Approximate values from a learned model (not first-principles results):

When NTaZn(001) (P4/nmm) is calculated with an ML model of the study of adsorption in HSE06+D4 (starting from r²SCAN+rVV10's structures), the sulfur adsorption energy E_ads at the HSE06-D4 level is -1.48 eV. When Co4La3Si4(123) (Immm) is calculated with ML-RPBE, the DFT-RPBE adsorption energy E_ads of N is -0.98 eV. When Cu7InO6Zn(11-21) (P3) is calculated with an ML model of the study of adsorption in HSE06+D4 (starting from r²SCAN's structures), the hydrogen adsorption energy E_ads at the HSE06-D4 level is -0.55 eV. When BaP14Zn(031) (Pnma) is calculated with ML-RPBE, the DFT-RPBE adsorption energy E_ads of N is 0.82 eV. We ran ML-RPBE on Pd2ScSn(110) (Fm-3m) and found that its DFT-RPBE adsorption energy E_ads of O is -1.17 eV. We ran an ML model of the study of adsorption in HSE06 (starting from r²SCAN+rVV10's structures) on Se4SrTm2(100) (Pnma) and found that its HSE06 adsorption energy of O is 1.32 eV. We ran ML-RPBE on Ti2YZn3(001) (Immm) and found that its CO adsorption energy (RPBE) is -2.14 eV. We ran an ML model of the study of adsorption in HSE06 (starting from r²SCAN's structures) on the (101) surface of Pb2PtO6 (Pnnm) and found that its HSE06 adsorption energy of H is -2.26 eV. When AsB3Mn(010) (Cmcm) is calculated with ML-RPBE, the DFT-RPBE adsorption energy E_ads of N is 0.85 eV. We ran ML-RPBE on the (111) surface of IrAg2Zn3 (Cmmm) and found that its CO adsorption energy (RPBE) is -1.62 eV. We ran ML-BEEF-vdW, on RPBE's structures on PtSbTe(0001) (P3m1) and found that its BEEF-vdW-computed energy of adsorption for OOH is 4.17 eV. We ran an ML model of the study of adsorption in HSE06+D4 (starting from r²SCAN's structures) on P2Si(001) (Pmma) and found that its oxygen adsorption energy E_ads at the HSE06-D4 level is 1.15 eV. We ran an ML model of the study of adsorption in HSE06 (starting from r²SCAN's structures) on GaGe2Mn(110) (Fm-3m) and found that its HSE06 adsorption energy of O is 0.03 eV. We ran an ML model of the study of adsorption in HSE06+D4 (starting from r²SCAN's structures) on Ga5Ir3Sc2(110) (Cmc21) and found that its adsorption energy E_ads of OH calculated using HSE06 with the D4 dispersion correction is -1.35 eV. We ran ML-r2SCAN on Cr4Sb3Te(01-18) (R-3m) and found that its H adsorption energy (r2SCAN) is -0.08 eV. We ran ML-RPBE on IrTaZn(023) (Cmcm) and found that its CO adsorption energy (RPBE) is -1.51 eV. When the (201) surface of MgBeSi (C2/m) is calculated with an ML model of the study of adsorption in HSE06 (starting from r²SCAN's structures), the HSE06 adsorption energy of Cl is -1.77 eV. We ran ML-RPBE on the (001) surface of YHf3C3N (P4/nmm) and found that its DFT-RPBE adsorption energy E_ads of H is -0.22 eV. We ran ML-RPBE on BaCo2Se4(201) (Pmmn) and found that its CO adsorption energy (RPBE) is -1.00 eV. We ran ML-RPBE on AsNb3Zn5(001) (C2) and found that its DFT-RPBE adsorption energy E_ads of N is -1.14 eV. When AlAuLa2(100) (Fm-3m) is calculated with ML-RPBE, the HCOO adsorption energy (RPBE) is -3.02 eV. When Ba2GeIn3Zn4(112) (P-4m2) is calculated with ML-RPBE, the DFT-RPBE adsorption energy E_ads of O is -0.52 eV. We ran ML-RPBE on La2O4Sr(100) (Pnma) and found that its DFT-RPBE adsorption energy E_ads of S is -0.20 eV. We ran ML-RPBE on Mg3RuSi4(001) (P21/m) and found that its DFT-RPBE adsorption energy E_ads of N is -0.56 eV. When Sc3Te4(111) (I-43d) is calculated with ML-RPBE, the OH adsorption energy (RPBE) is -1.77 eV. We ran an ML model of the study of adsorption in HSE06 (starting from r²SCAN's structures) on Ba3O9Ru2Zn(20-21) (P63/mmc) and found that its adsorption energy E_ads of OH calculated with the HSE06 hybrid functional is 0.47 eV. We ran an ML model of the study of adsorption in HSE06 (starting from r²SCAN's structures) on the (010) surface of Ac2Ge2O7 (P-1) and found that its adsorption energy E_ads of H2O calculated with the HSE06 hybrid functional is -0.81 eV. When the (111) surface of AuIr3 (Pm-3m) is calculated with ML-r2SCAN, the O adsorption energy (r2SCAN) is 0.55 eV. When Ca2Hf3S8(021) (C2/m) is calculated with an ML model of the study of adsorption in HSE06+D4 (starting from r²SCAN+rVV10's structures), the adsorption energy E_ads of CO calculated using HSE06 with the D4 dispersion correction is -0.68 eV. We ran ML-RPBE on the (011) surface of Li2NiAl4 (Cmcm) and found that its DFT-RPBE adsorption energy E_ads of H is -0.33 eV. When the (110) surface of Mg3HgTe4 (P-43m) is calculated with ML-RPBE, the DFT-RPBE adsorption energy E_ads of H is 1.08 eV. We ran an ML model of the study of adsorption in HSE06+D4 (starting from r²SCAN's structures) on O3Sr2V(10-12) (P-3m1) and found that its adsorption energy E_ads of H2O calculated using HSE06 with the D4 dispersion correction is -0.85 eV.